Calculated results with some random noise added

Mg on B's site next to a vacancy of B in BN (space group F-43m) was studied in approximate HSE06 (remark: Mg_B–v_B can rearrange into a lower defect), where its transition level above valence band (-1/-2) equals 2.55 eV.

Within approximate HSE06, the F–H complex (F_O–H_i) in beta-Ga2O3 is found to have a transition level above valence band (+2/0) of 3.76 eV.

C on Al's site next to F on O's site in alpha-Al2O3 (space group R-3c) was studied in approximate HSE06 (remark: C_Al–F_O(-3) has rearranged away from the named sites; C_Al–F_O(-4) can rearrange into a lower defect; C_Al–F_O(-4) has rearranged away from the named sites; C_Al–F_O(-4) may not be converged; C_Al–F_O can rearrange into a lower defect), where its transition level above valence band (-3/-4) equals 6.67 eV.

Interstitial C in 4H-SiC (space group P63mc) was studied in approximate HSE06, where its transition level above valence band (-1/-2) equals 3.34 eV.

Within approximate HSE06, C on O's site next to Sn on Hf's site in monoclinic HfO2 (space group P21/c) is found to have a transition level above valence band (+2/-2) of 2.95 eV.

Al on Hf's site next to Ta on Hf's site in HfZrO4 (space group Pc) (an ordered alloy) was studied in approximate HSE06, where its transition level above valence band (-1/-2) equals 5.64 eV.

F on O's site next to interstitial H in ZrSiO4 (space group I41/amd) was studied in approximate HSE06, where its transition level above valence band (-1/-2) equals 6.21 eV.

Within approximate HSE06, the C–Li complex (CGa–LiGa) in wurtzite GaN is found to have a transition level above valence band (0/-1) of 1.19 eV.

Within approximate HSE06, a substitutional N dopant (NGe) in diamond-cubic Ge is found to have a transition level above valence band (+1/0) of 0.11 eV.

Within approximate HSE06, N-site As (AsN) in wurtzite AlN (space group #186) (remark: As_N can rearrange into a lower defect; at or just beyond a band edge in HSE06) is found to have a transition level above valence band (0/-1) of 6.01 eV.

The Nb–vacancy complex (NbMo–VMo) in molybdenite (MoS2) (space group #194) was studied in approximate HSE06 (remark: Nb_Mo–v_Mo(-3) may not be converged), where its transition level above valence band (-2/-3) equals 0.93 eV.

The Hf–vacancy complex (HfAl–VO) in rhombohedral perovskite LaAlO3 was studied in approximate HSE06, where its transition level above valence band (+1/0) equals 4.74 eV.

The P–S complex (PC–SC) in diamond (C) was studied in approximate HSE06, where its transition level above valence band (+2/+1) equals 2.17 eV.

Within approximate HSE06, a tin divacancy (VSn–VSn) in tetragonal SnO (remark: the host may rearrange around v_Sn–v_Sn(-2); v_Sn–v_Sn(-4) may not be converged) is found to have a transition level above valence band (-2/-4) of 0.74 eV.

Within approximate HSE06, the Ge–N complex (GeY–NO) in C-type Y2O3 is found to have a transition level above valence band (0/-2) of 4.13 eV.

The C–vacancy complex (CSi–VSi) in zinc-blende SiGe (ordered mixed crystal) was studied in approximate HSE06 (remark: C_Si–v_Si(-2) can rearrange into a lower defect; C_Si–v_Si(-3) can rearrange into a lower defect; C_Si–v_Si can rearrange into a lower defect; at or just beyond a band edge in HSE06), where its transition level above valence band (-2/-3) equals 0.93 eV.